# Learned estimates of DFT results for materials that may not exist (not calculations)

When ZnSe (110) (F-43m) with an Y2O3 (110) (Ia-3) overlayer is calculated with ML-r²SCAN+rVV10 with HSE06 band edges, the VBO (Y2O3 − ZnSe) is -2.1 eV.

We ran ML-r²SCAN+rVV10 with HSE06 band edges on Re(0001) on Zr-ended SrZrO3(010) (orthorhombic perovskite structure) and found that its Schottky barrier to the conduction band is 1.9 eV.

When In0.9375Ga0.0625P/Hg0.3125Cd0.6875S0.875Se0.125 on InP(001) is calculated with ML-HSE06 + SOC (remark: this method failed a lab check), the VBO (In0.9375Ga0.0625P − Hg0.3125Cd0.6875S0.875Se0.125) is 0.5 eV.

We ran ML-HSE06 on the (010) surface of K(PF6)F [Pnma] (from the bulk band edges) and found that its ionization potential is 10.8 eV.

When monoclinic Mn6Co2Sn9Ir [Pm] is calculated with ML-r2SCAN, the ΔEf is 0.0 eV atom⁻¹.

We ran ML-r²SCAN+rVV10 on orthorhombic Li3LaPd2 [Pmm2] and found that its predicted energy band gap is 0.0 eV.

We ran ML-HSE06 on a learned potential's paths on diffusion of interstitial cadmium in monoclinic CdRuO4 [P2/c] (ion charge: 2, path: the easiest) and found that its barrier height for migration is 0.4 eV.

We ran ML-r2SCAN on VRu3Ir [P21/m] and found that its plasma energy ħω_p (r2SCAN) is 4.1 eV.